Neural-network predictions for known or invented materials (not calculations).

[ML-DFT (r2SCAN)] Sr2MgPd2 (Fdd2): unscreened plasma energy of the conduction electrons = 3.2 eV
[ML-DFT (r2SCAN)] Zr8Pd3Rh21Au16 (P3m1, #156): unscreened plasma energy of the conduction electrons = 3.2 eV
[ML-DFT (r2SCAN)] Sc6Rh5Pt (Immm, #71): unscreened plasma energy of the conduction electrons = 4.7 eV
[ML-DFT (r2SCAN)] Ru3N2S2 (C2/m, #12): unscreened plasma energy of the conduction electrons = 2.6 eV